Estimated by a model fitted to DFT

We ran surrogate HSE06 on the fluorine-manganese pair (F$_\text{O}$–Mn$_\text{Hf}$) in monoclinic HfO$_{2}$ (remark: shallow levels aren't counted) and found that its (+/0) thermodynamic transition level above the valence band edge is 1.55 eV. We ran ML-HSE06 on S on O's site next to a vacancy of Al in α-Al2O3 [R-3c] (remark: shallow levels aren't counted) and found that its (-/3-) thermodynamic transition level above the valence band edge is 3.42 eV. We ran ML-predicted HSE06 on Al on C's site next to Fe on C's site in 4H-SiC [P63mc] and found that its binding energy of the complex (energy cost of separating the pair) for (Al$_\text{C}$–Fe$_\text{C}$) (q = +3) from Al$_\text{C}$ (q = +1) + Fe$_\text{C}$ (q = +2) is 0.48 eV. When the beryllium-gallium pair (Be$_\text{i}$–Ga$_\text{i}$) in GaN is calculated with ML-estimated HSE06, the binding energy of the complex (energy cost of separating the pair) for n-type limit, E$_{F}$ = E$_{c}$ is 0.7 eV. We ran ML-estimated HSE06 on the magnesium-scandium pair (Mg$_\text{Ga}$–Sc$_\text{Ga}$) in beta-Ga$_{2}$O$_{3}$ [C2/m] and found that its binding energy of the complex (energy cost of separating the pair) for (Mg$_\text{Ga}$–Sc$_\text{Ga}$) (q = -1) from Mg$_\text{Ga}$ (q = -1) + Sc$_\text{Ga}$ (q = 0) is 0.04 eV. When the magnesium-beryllium pair (Mg$_\text{Zr}$–Be$_\text{i}$) in baddeleyite (ZrO$_{2}$) is calculated with surrogate HSE06, the binding energy of the complex (energy cost of separating the pair) for E$_{F}$ = E$_{v}$ + E$_{g}$/2 is 1.67 eV. When the vacancy-copper pair (V$_\text{Si}$–Cu$_\text{i}$) in low quartz (SiO$_{2}$) is calculated with estimated HSE06 (remark: shallow levels aren't counted), the (2-/3-) thermodynamic transition level above the valence band edge is 5.64 eV. When the gallium-nitrogen pair (Ga$_\text{Si}$–N$_\text{i}$) in Si is calculated with surrogate HSE06, the binding energy of the complex (energy cost of separating the pair) for p-type limit, E$_{F}$ = E$_{v}$ is 0.93 eV. When the magnesium-palladium pair (Mg$_\text{C}$–Pd$_\text{C}$) in diamond (C) is calculated with ML-HSE06, the binding energy of the complex (energy cost of separating the pair) for neutral defects is 6.47 eV.